| Compound | Symmetry | System | Theory | Remark | Result |
|---|---|---|---|---|---|
| BaAl2AgOsIO10 | No. 15 | - | ML-r2SCAN | - | shear modulus μ 47.8 GPa |
| MnPd5Zn4 | P4/mmm | - | ML-r2SCAN | - | shear modulus μ 59 GPa |
| BaSiSe2S | Fm-3m | - | ML-r2SCAN | - | electronic contribution to the dielectric constant from r2SCAN 5.71 |
| P42/mnm SnO2(100) on Pnma NiSi(111) | - | - | ML-r²SCAN+rVV10 | this method failed a lab check | ideal work of separation 2.14 J/m^2 |
| Zr7Pb2C6 | P-3m1 | (10-13) surface | ML-RPBE | - | ΔE_Cl (RPBE) -2.08 eV |
| amorphous Ta69Ni31 oxide | - | - | ML-r²SCAN with HSE06's shift | a learned potential made the glass; this method failed a lab check | estimated optical band gap (Tauc) 4.57 eV |
| AgCu2PSe4 | No. 121 | F_Se, in the growth that favours it most | ML-r²SCAN with HSE06 band edges | further charges may be stable | formation energy for E_F in the middle of the band gap 1.38 eV |
| Cs2ZnP2S6 | P-1 | - | ML-r²SCAN+rVV10 | - | shear modulus μ 8.2 GPa |
| Cs2LaS2 | No. 166 | - | ML-HSE06 | - | estimated band gap 0.00 eV |
| Na2Ca3Al2F14 | No. 4 | - | ML-HSE06 | - | estimated band gap 9.35 eV |
| Sb in Ni at 750 K | - | - | ML-r2SCAN | - | grain boundary segregation free energy -0.73 eV |
| amorphous Ta54Si38Al8 oxide | - | - | ML-r2SCAN | a learned potential made the glass | static relative permittivity ε_r 9.6 |
| Al2GeSe | No. 122 | Si_Al | ML-r²SCAN with HSE06 band edges | further charges may be stable | acceptor ionization energy (0/−) 1.64 eV |
| Cs4CdAs2 | No. 14 | (011) surface plane | ML-r2SCAN | - | surface energy 0.17 J/m^2 |
| GaIr gate electrode on a-SiO2 | - | - | ML-r2SCAN | a learned potential made the glass; this method failed a lab check | effective work function 4.30 eV |
| SnF4 | P21/c | Se on F's site | an ML model of the study of a defect (r²SCAN+rVV10, against HSE06's band edges) | further charges may be stable | defect formation energy E_f (E_F at midgap, most favorable chemical potentials) 1.54 eV |
| orthorhombic CuTe(001)/rhombohedral InGaZnO4(11-20) interface | - | - | ML-r²SCAN+rVV10 with HSE06 band edges | this method failed a lab check | n-type Schottky barrier 1.19 eV |
| hexagonal YCu5(0001)/tetragonal PbTiO3(100) interface | - | - | ML-r²SCAN+rVV10 with HSE06 band edges | this method failed a lab check | n-type Schottky barrier 0.18 eV |
| HfZr2CoRh2Al3 | No. 38 | - | ML-r2SCAN | - | resistivity ρ at 300 K 66 μΩ·cm |
| Cs4MgO3 | No. 2 | - | ML-r²SCAN+U+rVV10 | without LO-TO splitting | maximum zone-center phonon frequency (no LO-TO splitting) 565 1/cm |
| LuAgCu | No. 187 | (11-21) surface plane | ML-r2SCAN | - | vacuum work function 3.63 eV |
| Ca2Sn(AsO4)2 | No. 166 | (10-11) surface plane | ML-r2SCAN | - | VBM depth below vacuum 5.46 eV |
| fcc Pt(110)/trigonal CaZn2As2(0001) interface, lattice match 4 | - | - | ML-r²SCAN+rVV10 with HSE06 band edges | this method failed a lab check | n-type Schottky barrier 0.85 eV |
| Pb0.5Sr0.5TiO3/CaZrO3 heterojunction grown on KTa0.5Sb0.5O3(001) | - | - | an ML model of a dielectric-dependent hybrid with spin–orbit coupling | this method failed a lab check | conduction band lineup (CaZrO3 measured from Sr0.5Pb0.5TiO3) 2.08 eV |
| CoInTiTe3 | P21 | - | ML-r2SCAN | without LO-TO splitting | maximum zone-center phonon frequency (no LO-TO splitting) 274 1/cm |
| CdSiHgGe2S8 | P-6 | temperature: 300 | ML-r²SCAN+rVV10 | - | Tr(κ_L)/3 of the isotopically pure material at 300 K (BTE, r2SCAN functional) 1.11 W/(m K) |
| amorphous Sn37Zn36Ge15W12 oxide | - | - | ML-r²SCAN with HSE06's shift | a learned potential made the glass; this method failed a lab check | estimated optical band gap (Tauc) 3.23 eV |
| film of Pt3Sn(111) on tetragonal zirconia-type ZrO2(001) | - | - | ML-r²SCAN+rVV10 with HSE06 band edges | - | n-type Schottky barrier 1.57 eV |
| Ti17Se83 glass (at.%) | - | - | ML-r²SCAN with HSE06's shift | a learned potential made the glass; this method failed a lab check | estimated optical band gap (Tauc) 1.41 eV |
| fcc Pb(100)/orthorhombic ScAlN2(100) [wurtzite (11-20)] interface | - | - | ML-r²SCAN+rVV10 with HSE06 band edges | this method failed a lab check | n-type Schottky barrier 2.12 eV |
| amorphous In30Te70 | - | - | ML-r2SCAN | a learned potential made the glass | static relative permittivity ε_r 25.5 |
| largely disordered Ag3V gate electrode on a-HfSiO4, with 2 interfacial O atoms per nm² | - | - | ML-r2SCAN | a learned potential made the glass; this method failed a lab check | effective work function 4.64 eV |